ML estimates for known or invented materials (not first-principles results).

When Zr9V4S in P63/mmc is calculated with ML-DFT (r2SCAN), the shear modulus is 35.3 GPa. When amorphous Ta60Y30Ti10 oxide is calculated with ML-r2SCAN+rVV10 (remark: a learned potential made the glass), the formation energy is -3.33 eV/atom. When the (103) surface of Sm3InO6 in I4/mmm is calculated with ML-DFT (r2SCAN), the surface energy is 1.03 J/m². When C14H20I2In4O4 in P-1 is calculated with ML-hybrid DFT (HSE06), the estimated band gap is 3.82 eV. We ran ML-r2SCAN+rVV10 on the bismuth oxychloride monolayer/tungsten disilicide (110) interface and found that its unrelaxed work of separation is 0.50 J/m². When amorphous Ge17Si16Se67 is calculated with an ML model of a learned potential, the density is 3.46 g/cm³. When a HfZr4Rh(11-20) slab in P-6m2 is calculated with ML-DFT (r2SCAN), the adsorption energy of H by r2SCAN is -1.24 eV. When a neutral S monovacancy in Ba6Ca2As2S5 in R-3m (S-rich regime) is calculated with ML-r2SCAN+rVV10, the formation energy is 5.23 eV. When the (011) surface of Al4GeC4 in Pnma is calculated with ML-r2SCAN+rVV10, the ionization potential is 4.34 eV. When gallium nitride (0001) contacted by PtPb4 is calculated with ML-r2SCAN with HSE06 band edges (remark: this method failed a lab check), the electron barrier is 0.81 eV. When Co6Sn5B2 in P-62m is calculated with ML-hybrid DFT (HSE06), the estimated band gap is 0.00 eV. When amorphous SiO2/HfO2 with an oxide layer of 50% Ag and 50% V is calculated with ML-DFT (r2SCAN) (remark: a learned potential made the glass; this method failed a lab check; the HfO2 is largely crystalline), the threshold shift is -0.616 V.